A fitted model's guesses for real and hypothetical materials

When CsNdZnTe<sub>3</sub> (space group Cmcm) (evaluated at temperature T = 300 K) is calculated with ML-r2SCAN meta-GGA, the lattice thermal conductivity κ<sub>l</sub> in the absence of isotopic disorder is 0.80 W/mK.
When La(CN2)F (space group P21/m) is calculated with ML-r2SCAN meta-GGA (remark: without LO-TO splitting), the top zone-centre optical mode is 2098 cm-1.
When the (010) surface of Zr2TiSiSnPbO10 (space group C2/c) (from the bulk band edges) is calculated with ML-r2SCAN+U, the VBM depth below vacuum is 5.83 eV.
When the (102) facet of YPdSb<sub>2</sub> (space group P4/nmm) is calculated with ML-r2SCAN meta-GGA, the surface energy per unit area is 0.79 J/m².
When a bilayer of AgBiP<sub>2</sub>S<sub>6</sub> is calculated with ML-r2SCAN+rVV10 (remark: this method failed a lab check), the work of adhesion (W<sub>ad</sub>) is 0.267 J/m².
We ran ML-r2SCAN meta-GGA on the interchange of one O atom and one Sr atom in SrTi<sub>2</sub>O<sub>5</sub> (space group C2) (charge: 0) and found that its energy required to interchange two atoms on nearby lattice sites is 7.07 eV.
We ran ML-r2SCAN meta-GGA on TlGaSe2 (space group C2/m) (at 300 K) and found that its lattice thermal conductivity κ<sub>l</sub> in the absence of isotopic disorder is 0.56 W/mK.
When Sr<sub>3</sub>Cu<sub>2</sub>Mo<sub>4</sub>O<sub>16</sub> (space group P-4) is calculated with ML-PBEsol+U, the static k value is 12.5.
We ran ML-r2SCAN+rVV10 on V<sub>8</sub>H<sub>24</sub>Cl<sub>2</sub>CuI<sub>4</sub>O<sub>8</sub> (space group P-1) and found that its estimated band-gap energy is 0.32 eV.
When the (10-12) facet of Cs<sub>2</sub>RbSiF<sub>7</sub> (space group P3) (from the bulk band edges) is calculated with ML-HSE06 hybrid DFT, the VBM depth below vacuum is 7.98 eV.
When Ge<sub>i</sub> migration in GeSb<sub>4</sub>Se<sub>7</sub> (space group P-3m1) (ion charge: 2, path: the easiest) is calculated with ML-HSE06 on a learned potential's paths, the barrier height for migration is 0.79 eV.
When the (1 0 0) surface plane of CuB4O7 (space group Pmn2_1, no. 31) (from the bulk band edges) is calculated with ML-r2SCAN meta-GGA, the VBM depth below vacuum is 8.25 eV.
We ran ML-r2SCAN+rVV10 on LiInSeS (space group I2<sub>1</sub>2<sub>1</sub>2<sub>1</sub>) and found that its average lattice thermal conductivity κ<sub>L</sub> at 300 K without isotope scattering (Boltzmann transport equation, r2SCAN) is 6.6 W/mK.
We ran ML-r2SCAN meta-GGA on WSc deposited on SiO<sub>2</sub> (remark: a learned potential made the glass) and found that its unrelaxed W<sub>sep</sub> is 3.27 J/m².
When MnFe2GaN4 (space group I-42m) is calculated with ML-DFT-LDA, the estimated band-gap energy is 0.00 eV.
When Rb<sub>2</sub>NaSnOF<sub>5</sub> (space group I4mm) is calculated with ML-HSE06 hybrid DFT, the estimated band-gap energy is 4.78 eV.